# Approximate values from a learned model for known or invented materials (not simulated directly)

Within ML-r2SCAN+rVV10, a Pt(001)/V-ended VB2(0001) (aluminium diboride type) stack (remark: this method failed a lab check) is found to have an ideal work of separation of 6.11 J/m².

Within ML-r2SCAN+rVV10, a Sb(0001)/TiSi(110) (FeB type) stack (remark: this method failed a lab check) is found to have an ideal work of separation of 0.90 J/m².

Within ML-r2SCAN+rVV10, a Cr(110)/VSi2(0001) (C40 type) stack (remark: this method failed a lab check) is found to have an ideal work of separation of 4.35 J/m².

TiN(001) on K-ended KMgF3(001) (cubic perovskite structure) was studied in ML-r2SCAN+rVV10 (remark: this method failed a lab check), where its ideal work of separation equals 0.31 J/m².

a Cr(110)/Pb-ended PbTiO3(100) (tetragonal perovskite type) stack was studied in ML-r2SCAN+rVV10 (remark: this method failed a lab check), where its ideal work of separation equals 1.25 J/m².

Within ML-r2SCAN+rVV10, an Os(0001)/C(110) (diamond structure) stack (remark: this method failed a lab check) is found to have an ideal work of separation of 5.19 J/m².

a Cr(110)/MoB(110) (α-MoB type) stack was studied in ML-r2SCAN+rVV10 (remark: this method failed a lab check), where its ideal work of separation equals 4.25 J/m².

a Fe(110)/MgAl2O4(001) (spinel type) stack was studied in ML-r2SCAN+rVV10 (remark: this method failed a lab check), where its ideal work of separation equals 1.00 J/m².

a Ce(001)/Al2O3(100) (β-gallia structure) stack was studied in ML-r2SCAN+rVV10 (remark: this method failed a lab check), where its ideal work of separation equals 0.74 J/m².

a Tl(0001)/CaF2(111) (fluorite type) stack was studied in ML-r2SCAN+rVV10 (remark: this method failed a lab check), where its ideal work of separation equals 0.28 J/m².

Within ML-r2SCAN+rVV10, Al(001) on B-ended TiB2(0001) (aluminium diboride structure) (remark: this method failed a lab check) is found to have an ideal work of separation of 3.62 J/m².

Within ML-r2SCAN+rVV10, an Au(001)/TiSi(110) (FeB type) stack (remark: this method failed a lab check) is found to have an ideal work of separation of 2.58 J/m².